Estimated by a model fitted to DFT

Crystal  Functional  Interfacial work of separation [J m-2]
LaPd3 (111) deposited on TiGe2 (010)  estimated r2SCAN+rVV10  2.29
TaMoN (001) deposited on CoB (110)  estimated r2SCAN+rVV10  2.41